Estimates for ideal, clean interfaces

Ni(111) on a WC-terminated W<sub>2</sub>C(110) substrate by ML-estimated r²SCAN+rVV10 (remark: this method has passed no lab check, and failed one on pairs that react) -> work of separation W<sub>sep</sub> 4.1 J/m^2
LaRu<sub>2</sub>(100)/ZnAs<sub>2</sub>(100) interface by ML-estimated r²SCAN+rVV10 (remark: this method failed a lab check: work of separation) -> work of separation W<sub>sep</sub> 2.7 J/m^2
BaF<sub>2</sub>(111)/AgScSe<sub>2</sub>(10-10) interface by ML-estimated r²SCAN+rVV10 -> work of separation W<sub>sep</sub> 0.9 J/m^2
Y<sub>5</sub>Si<sub>3</sub>(0001)/GaGeTe(0001) interface by ML-estimated r²SCAN+rVV10 (remark: this method failed a lab check: work of separation) -> work of separation W<sub>sep</sub> 1.2 J/m^2
SiS<sub>2</sub>(010)/ZnGa<sub>2</sub>Se<sub>4</sub>(100) interface by ML-estimated r²SCAN+rVV10 -> work of separation W<sub>sep</sub> 0.2 J/m^2
RuAl(110)/CuAl<sub>2</sub>(110) interface by ML-estimated r²SCAN+rVV10 -> work of separation W<sub>sep</sub> 3.8 J/m^2
CuAu(101) on a Li<sub>2</sub>O(110) substrate by ML-estimated r²SCAN+rVV10 (remark: this method failed a lab check: a work of adhesion's change between two substrates) -> work of separation W<sub>sep</sub> 1.2 J/m^2
La(001) on a graphite-type C(0001) substrate by ML-estimated r²SCAN+rVV10 (remark: this method failed its lab check) -> work of separation W<sub>sep</sub> 0.9 J/m^2